ML-r2SCAN predicts that glassy Hf0.81La0.11Si0.08O1.94 (remark: a learned potential made the glass) has a static dielectric constant of 18.4.

ML-r2SCAN gives glassy Ta0.5Hf0.22Bi0.15Mg0.13O2.045 (remark: a learned potential made the glass) a static dielectric constant of 19.7.

ML-r2SCAN predicts that glassy Si0.77Ge0.23O2 (remark: a learned potential made the glass) has a static dielectric constant of 4.16.

ML-r2SCAN predicts that glassy Ta0.72La0.14Si0.09Ti0.05O2.29 (remark: a learned potential made the glass) has a static dielectric constant of 17.8.

ML-r2SCAN gives glassy La0.42B0.31Ti0.27O1.635 (remark: a learned potential made the glass) a static dielectric constant of 18.3.

ML-r2SCAN predicts that glassy As0.07Sb0.52Se0.41 (remark: a learned potential made the glass) has a static dielectric constant of 33.9.

ML-r2SCAN gives glassy silicon niobium oxynitride (Nb/(Si+Nb) = 0.03, N/(N+O) = 0.7) (remark: a learned potential made the glass) a static dielectric constant of 7.7.

ML-r2SCAN predicts that glassy Ag0.16Sb0.4Se0.22S0.22 (remark: a learned potential made the glass) has a static dielectric constant of 26.9.

ML-r2SCAN predicts that glassy Ga0.13Sb0.33S0.54 (remark: a learned potential made the glass) has a static dielectric constant of 20.0.

ML-r2SCAN gives amorphous Ta68Al16Mg16 oxide (remark: a learned potential made the glass) a static dielectric constant of 15.5.

ML-r2SCAN predicts that glassy silicon yttrium aluminum oxynitride (Y/(Si+Y+Al) = 0.29, Al/(Si+Y+Al) = 0.25, N/(N+O) = 0.39) (remark: a learned potential made the glass) has a static dielectric constant of 11.3.

ML-r2SCAN gives amorphous Si61Al15Zr13B11 oxynitride with 14% N (remark: a learned potential made the glass) a static dielectric constant of 6.18.